Rough figures, taken from calculations and perturbed at random

## zinc-blende boron nitride, carbon-silicon pair (C_B–Si_B)
approximate HSE06 hybrid DFT results
binding energy (> 0 is attractive) for (C_B-Si_B)²⁺ from C_B¹⁺ + Si_B¹⁺: -0.58 eV

## monoclinic hafnia [P2₁/c], aluminum-strontium pair (Al_Hf–Sr_Hf)
approximate HSE06 hybrid DFT results
binding energy (> 0 is attractive) for EF = Ev + Eg/2: 0.12 eV

## zinc-blende GaAs [F-43m], Sn on Ga's site next to a vacancy of Ga
approximate HSE06 hybrid DFT results
remark: Sn_Ga–v_Ga can rearrange into a lower defect; v_Ga can rearrange into a lower defect
binding energy (> 0 is attractive) for (Sn_Ga-V_Ga)¹⁻ from Sn_Ga¹⁺ + V_Ga²⁻: 1.06 eV

## beta-gallium(III) oxide [C2/m], titanium-oxygen pair (Ti_Ga–Oᵢ)
approximate HSE06 hybrid DFT results
binding energy (> 0 is attractive) for (Ti_Ga-Oᵢ)¹⁺ from Ti_Ga¹⁺ + Oᵢ⁰: -0.43 eV

## 4H-silicon carbide [P6₃mc], beryllium-nitrogen pair (Be_Si–N_C)
approximate HSE06 hybrid DFT results
binding energy (> 0 is attractive) for neutral pair from neutral constituents: 3.94 eV

## germanium, antimony-fluorine pair (Sb_Ge–Fᵢ)
approximate HSE06 hybrid DFT results
binding energy (> 0 is attractive) for neutral pair from neutral constituents: 1.43 eV

## diamond cubic Si [Fd-3m], Bi on Si's site next to Bi on Si's site
approximate HSE06 hybrid DFT results
binding energy (> 0 is attractive) for neutral pair from neutral constituents: 0.36 eV

## alpha-Al2O3 [R-3c], C on O's site next to Ca on Al's site
approximate HSE06 hybrid DFT results
remark: C_O–Ca_Al(-3) has rearranged away from the named sites
binding energy (> 0 is attractive) for (C_O-Ca_Al)³⁻ from C_O²⁻ + Ca_Al¹⁻: -0.83 eV

## aluminum nitride, silicon-nitrogen pair (Si_Al–Nᵢ)
approximate HSE06 hybrid DFT results
remark: the host may rearrange around Si_Al–N_i(-2)
binding energy (> 0 is attractive) for n-type limit, EF = Ec: 2.03 eV

## ordered Hf₀.₅Zr₀.₅O₂ [Pc], carbon-carbon pair (C_O–C_O), ordered alloy
approximate HSE06 hybrid DFT results
remark: a level of C_O–C_O may be missing
binding energy (> 0 is attractive) for (C_O-C_O)⁴⁻ from C_O²⁻ + C_O²⁻: -0.88 eV

## zinc oxide, lithium-lithium pair (Li_Zn–Liᵢ)
approximate HSE06 hybrid DFT results
remark: a level of Li_Zn(0) may be missing; Li_Zn probably holds its hole too weakly here
binding energy (> 0 is attractive) for neutral pair from neutral constituents: 3.42 eV

## gallium nitride, arsenic-beryllium pair (As_N–Be_Ga)
approximate HSE06 hybrid DFT results
remark: As_N–Be_Ga can rearrange into a lower defect
binding energy (> 0 is attractive) for (As_N-Be_Ga)¹⁻ from As_N⁰ + Be_Ga¹⁻: 0.77 eV

## ZrSiO4 [I41/amd], Y on Zr's site next to interstitial H
approximate HSE06 hybrid DFT results
binding energy (> 0 is attractive) for neutral pair from neutral constituents: 6.27 eV

## hexagonal lanthana [P3̄m1], lanthanum–oxygen divacancy (V_La–V_O)
approximate HSE06 hybrid DFT results
remark: v_La–v_O(-5) may not be converged
binding energy (> 0 is attractive) for n-type limit, EF = Ec: -0.62 eV

## monoclinic ZrO2 [P21/c], Hf on Zr's site next to Ta on Zr's site
approximate HSE06 hybrid DFT results
binding energy (> 0 is attractive) for neutral pair from neutral constituents: -0.46 eV

## IGZO [P2/m], aluminum-lithium pair (Al_Zn–Li_Zn), ordered alloy
approximate HSE06 hybrid DFT results
binding energy (> 0 is attractive) for n-type limit, EF = Ec: 0.44 eV